Properties predicted by machine learning for materials that may not exist

the junction between Zn0.75Cd0.25Se0.4375Te0.5625 and AlAs1−xSbx (x = 0.3125), pseudomorphic on GaAs(001) was studied in ML-HSE06 + spin-orbit coupling (remark: this method failed a lab check), where its valence-band offset (Zn0.75Cd0.25Se0.4375Te0.5625 minus AlAs0.6875Sb0.3125) equals -0.17 eV.

Within an ML model of a dielectric-dependent hybrid + spin-orbit coupling, LaYO3/BiAl0.5Y0.5O3 on La0.5Y0.5Ga0.75In0.25O3(001) (remark: this method failed a lab check) is found to have a valence-band offset (LaYO3 minus BiAl0.5Y0.5O3) of -0.50 eV.

A vanadium dopant on a Mo site in monoclinic Mo3BaO10 in P21/c, no. 14 (defect formation energy minimized over growth conditions) was studied in ML-r2SCAN with HSE06 band edges (remark: further charges may be stable), where its ΔHf (EF = E_VBM + Eg/2) equals 1.67 eV.

Within ML-DFT-r2SCAN, a (2-1-12) slab of trigonal Sr9As2Se6 in P-31m, no. 162 is found to have an ionization potential of 3.48 eV.

Within ML-r2SCAN+rVV10, CuSe2Br in P21/c is found to have an average electron effective mass of 0.84 m_e.

monoclinic ordered Cd1.5Mg0.5O3 in P21/c, no. 14 was studied in ML-DFT-r2SCAN, where its formation energy from the elements equals -1.14 eV atom⁻¹.

Within ML-r2SCAN+rVV10 with HSE06 band edges, Pnma tin selenide (100) covered by Fm-3m barium oxide (100) is found to have a valence-band offset (BaO minus SnSe) of -1.33 eV.

Within ML-DFT-HSE06, rhombohedral Zn3Be3Sb4 in R32, no. 155 is found to have an estimated energy band gap of 0.23 eV.

Within ML-r2SCAN+rVV10, magnesium(0001) deposited on Ti-terminated tetragonal perovskite-structured lead titanate (100) (remark: this method failed a lab check) is found to have a work of interfacial separation per unit area of 1.20 J m-2.

Within ML-r2SCAN+rVV10, monoclinic MoIn3Ba10CsO15 in P21/m, no. 11 is found to have a shear modulus of elasticity of 27.6 GPa.

Within ML-DFT-r2SCAN, the (01-12) surface of TiV7 in R-3m is found to have a vacuum work function of 3.85 eV.

The (12-32) surface of ScAlO3 in R3m was studied in ML-DFT-r2SCAN, where its surface energy equals 1.67 J m-2.

non-crystalline Si–As–Se–S (12 at.% Si, 21 at.% As, 42 at.% Se and 25 at.% S) was studied in ML-r2SCAN+D3 (remark: a learned potential made the glass), where its estimated band gap Eg excluding band-tail states equals 2.04 eV.

Within ML-DFT-r2SCAN, monoclinic HgAuCaNaAs2 in P21/m, no. 11 is found to have a formation energy from the elements of -0.64 eV atom⁻¹.

Within ML-DFT-r2SCAN, a (110) slab of tetragonal Pb2Pd in I4/mcm, no. 140 is found to have a r²SCAN adsorption energy of N of 1.81 eV.

The (114) surface of LaP6 in I4/mmm was studied in ML-DFT-r2SCAN, where its vacuum work function equals 4.35 eV.